Estimates, from a fitted model

For each compound: ML-estimated fundamental gap [eV]; ML-estimated bulk modulus [GPa]; ML-estimated volume per atom [Å³]; ML-estimated formation enthalpy [eV per atom]; ML-estimated characteristic Debye temperature [K]
Cu1.957Ag0.103Zn1.02Ge0.57Si0.41Se4, 1.59 68 22 -0.46 263
Cs2AgBiBr0.77I5.23, 1.96 19.0 42 -1.0 119
TiO1.94S0.06, 2.95 191 11.1 -3.2 682
Ga0.99Cu1.01Se2.01, 1.65 67 22 -0.58 264
ErYW2O9, 3.95 141 12.8 -3.0 374
Zn0.1Mn0.9Ga2Se4, 2.53 44.2 25 -0.79 238
Gd1.1Sc0.9Se3 (Cmcm, no. 63), 1.18 68 24 -2.0 244
Ag3OBr0.06I0.94, 1.25 52 21 -0.28 138
Ca3BiP3O12, 4.13 86 12.9 -2.8 441
La2ZnS4, 2.74 64 23 -2.0 282
CsAg5S3, 1.26 39.2 23 -0.39 164
Fe0.96I2Sc0.04, 4.36 18.3 33 -0.44 136
KSr2Cl5, 7.31 25.3 29 -2.7 226
Li2Pr4NiS18Sn5, 1.55 54 22 -1.3 271
PbSe0.97O0.03, 0.25 52 28 -0.50 163
NaGaS2, 3.55 36.0 22 -1.2 265
LuTeI, 2.30 21.7 37 -1.5 142
Rb2AgSbBr6, 2.14 22.2 35 -1.2 142
MnGe2O4, 3.14 117 12.2 -1.9 430
In5Bi2P4, 0.40 57 27 -0.20 204
Si0.94O0.06, 0.84 91 19.5 -0.16 544
K(BiSe2)2, 0.70 26.3 30 -0.57 149
Rb0.3K0.7EuSe2, 1.42 36.4 30 -1.8 184
Ba0.04Sr0.96Ga2SiSe6, 2.80 40.7 25 -1.1 226
Sr0.7Nb0.3C0.969, 1.55 70 19.2 -0.26 311
HgCr2S3.68Se0.32, 1.29 90 19.3 -0.74 240
MgGeP2, 2.08 71 22 -0.41 400
Ca0.2Sr1.8Bi2O5, 3.12 47.7 17.5 -2.1 252
Ca3WN4, 2.79 85 16.1 -1.2 389
KCu0.08Cl0.92, 5.76 17.9 31 -2.1 229
CsSn0.65Ge0.35Br3, 1.92 16.7 38 -1.3 137
Fe0.95Al0.05Br2, 4.01 19.9 26 -0.8 162